# Neural-network predictions for materials that may not exist

LaInC12 (space group P4/mmm, tetragonal)
functional: ML-r²SCAN
bulk modulus K: 127 GPa

KMnRhCl6 (space group P312, trigonal)
functional: ML-r²SCAN+U
predicted bandgap energy: 2.12 eV

2L-CrOCl
functional: ML-r²SCAN+rVV10
remark: this method failed a lab check
work of separation W_sep: 0.238 J/m^2

Ba2AuP (space group R-3m, rhombohedral)
functional: ML-r²SCAN+rVV10
formation energy per atom: -0.99 eV per atom

barium zirconate–Ba0.5Sr0.5ZrO3 heterointerface, (001) orientation, at the in-plane lattice constant of Ba0.5Pb0.5Hf0.5Ti0.5O3
functional: an ML model of a dielectric-dependent hybrid with spin–orbit coupling
remark: this method failed a lab check
barrier height for electrons going from BaZrO3 to Ba0.5Sr0.5ZrO3: 0.23 eV

TlMnBr3 (space group Pnma, orthorhombic)
functional: ML-HSE06
electronic contribution to the dielectric constant: 4.37

Co2Ge (space group Pnma, orthorhombic), Co/Ge site exchange, charge: 0
functional: ML-r²SCAN
energy required to interchange two atoms on nearby lattice sites: 1.13 eV

Co impurity in Ti at T = 550 K
functional: ML-r²SCAN
grain-boundary segregation free energy ΔG_seg: -0.66 eV

a-Ag–P–Se (21 at.% Ag, 13 at.% P and 66 at.% Se)
functional: ML-r²SCAN+rVV10
remark: a learned potential made the glass
mass density ρm: 5.27 g/cc

Ag3BCl6 (space group C2/m)
functional: ML-r²SCAN
formation energy per atom: -0.78 eV per atom

Ti2WIn (space group Fm-3m, cubic)
functional: ML-r²SCAN
shear modulus: 56 GPa

zirconium dihydride (101) on barium germanate (001)
functional: ML-r²SCAN+rVV10
remark: this method failed a lab check
W_sep: 0.71 J/m^2